Estimated by a model fitted to DFT

Task: estimate the surrogate HSE06 result for interstitial S atoms, q = 0 in α-Al2O3.
Answer: migration barrier 1.52 eV

Task: estimate the estimated HSE result for a complex of a vanadium atom occupying a silicon lattice site and a beryllium atom occupying a silicon lattice site in 4H-silicon carbide (remark: shallow levels aren't counted).
Answer: (0/-) acceptor level above the valence band 0.65 eV

Q: What does ML-predicted HSE06 give for Be on Hf's site next to Sc on Hf's site in monoclinic HfO2 (space group P21/c) (remark: shallow levels aren't counted)?
A: The ε(0/-1) referenced to the valence band edge is 1.04 eV.

Q: What does ML-HSE06 hybrid DFT give for a defect pair of Fe in an interstitial position and substitutional vanadium in diamond cubic silicon?
A: The complex binding energy (vanadium_Si⁰ + Fe_i⁰ -> (vanadium_Si-Fe_i)⁰, positive means attraction) is 0.78 eV.

Task: estimate the ML-estimated HSE06 result for F on O's site next to interstitial N in monoclinic ZrO2 (space group P21/c).
Answer: stabilization energy of the pair in F_O(+1) + N_i(+2) → F_O–N_i(+3) -0.21 eV

Task: estimate the ML-HSE06 result for Sb at an Al site paired with substitutional Zn on the Al sublattice in wurtzite AlN.
Answer: stabilization energy of the pair in Sb_Al(0) + Zn_Al(-1) → Sb_Al–Zn_Al(-1) 0.19 eV